Estimated by a model fitted to DFT

formula  symmetry  case  method  result
WS2  P63/mmc  vanadium migration by the interstitial mechanism, bulk 2H, charge 0  surrogate HSE  migration barrier 1.31 eV
AlAs  -  N(As) diffusing via V(As) in charge state -2, zinc-blende  ML-HSE06  migration enthalpy 2.92 eV
HfZrO4  Pc  interstitial H atom in the first coordination shell of Zr at an interstitial site, an ordered alloy  ML-HSE06  binding energy of the +5 complex -0.33 eV
SiC  -  interstitial Ta atoms carrying total charge +5, 3C  surrogate r2SCAN  migration energy 3.3 eV